Rough figures, taken from calculations and perturbed at random.

For the indium impurity occupying silicon site 2 in plane 3, surrounded by 4 Si, at an amorphous Ni0.50Si0.50 contact on silicon (sample 3), the energy of segregation from the bulk at the approximate r²SCAN (VASP, relaxed, spin orbit: False) level of theory is -0.2 eV.
Question: For an amorphous Ti0.50Si0.50 contact on Si (wide sample 3) with As in place of the Si atom at site 6 in the film (adjacent to 7 Ti and 2 Si), what is the energy of segregation from the bulk in approximate HSE06+SOC? Answer: -0.75 eV.
The table lists the approximate r²SCAN (VASP, relaxed) energy of segregation from the bulk for substitutional As on Si site 1 (3 Ge and 1 Si neighbors) in layer 1 of the a-Ti0.50(Si,Ge)0.50/Si0.5Ge0.5 interface (sample 15) as -0.7 eV.
The approximate HSE06+SOC prediction for the energy of segregation from the bulk of silicon contacted by amorphous Ti0.50Si0.50 (wide sample 3) with Al in place of Si at site 3 of plane 5 (4 neighboring Si atoms) is -0.97 eV.
Based on approximate r²SCAN (VASP, relaxed), the energy of segregation from the bulk for B for Si in plane 1 (site 1, with 1 Ti, 1 Ge and 3 Si as neighbours) at a contact of amorphous Ti0.50(Si,Ge)0.50 on Si0.5Ge0.5, sample 1 is estimated at about -0.4 eV.
For the carbon impurity occupying silicon site 1 in plane 3, surrounded by 4 Si, at an amorphous Ni0.50Si0.50 contact on silicon (sample 3), the energy of segregation from the bulk expected from approximate r²SCAN (VASP, relaxed) is -0.18 eV.
The entry for the arsenic impurity occupying silicon site 1 in plane 5, surrounded by 4 Si, at an amorphous Pt0.50Si0.50 contact on silicon (sample 3) records the approximate HSE06+SOC energy of segregation from the bulk as about -0.74 eV.
Question: For the boron dopant replacing germanium at site 3 of atomic plane 4 (coordinated by 3 Ge and 1 Si) at the interface between Si0.5Ge0.5 and amorphous Ti0.33(Si,Ge)0.67, sample 2, what is the energy of segregation from the bulk in approximate HSE06+SOC? Answer: -0.10 eV.
The approximate HSE06+SOC value of the energy of segregation from the bulk for the B_Si defect at film site 1 of Si/a-Hf0.50Si0.50 interface sample 4 (coordination environment: 3 Hf, 3 Si) is -1.05 eV.
If you need the energy of segregation from the bulk for an amorphous Ti0.50Si0.50 contact on Si (wide sample 10) with Sn in place of the Si atom at site 10 in the film (adjacent to 4 Ti and 3 Si), approximate r²SCAN (Ansatz, unrelaxed, spin orbit: False) gives -0.91 eV.
Applied to Al for Si in the film (site 11, with 7 Ti and 3 Si as neighbours) at a contact of amorphous Ti0.50(Si,Ge)0.50 on Si0.5Ge0.5, wide sample 3, approximate HSE06+SOC gives the energy of segregation from the bulk as about -0.92 eV.
For reference, the approximate HSE06+SOC energy of segregation from the bulk for silicon contacted by amorphous Ti0.50Si0.50 (wide sample 4) with B in place of Si at site 1 of plane 1 (4 neighboring Si atoms) is -0.8 eV.
Applied to substitutional P on Si site 1 (3 Ge and 1 Si neighbors) in layer 4 of the a-Ti0.50(Si,Ge)0.50/Si0.5Ge0.5 interface (sample 7), approximate HSE06+SOC gives the energy of segregation from the bulk as -0.67 eV.
Approximate r²SCAN (VASP, relaxed, spin orbit: False) | an amorphous Ti0.50Si0.50 contact on Si (sample 4) with In at void site 1 of the film, next to 2 Ti and 9 Si atoms | energy of segregation from the bulk | about -0.65 eV
Our approximate HSE06+SOC estimate of the energy of segregation from the bulk for a substitutional antimony impurity at the amorphous-Ti0.50Si0.50-on-Si contact (sample 7, atomic plane 1, Si site 3, first shell of 4 Ti and 2 Si) is about -0.90 eV.
For the boron impurity occupying silicon site 2 in plane 3, surrounded by 4 Si, at an amorphous Ti0.33Si0.67 contact on silicon (sample 3), the energy of segregation from the bulk at the approximate r²SCAN (VASP, relaxed) level of theory is about -0.41 eV.
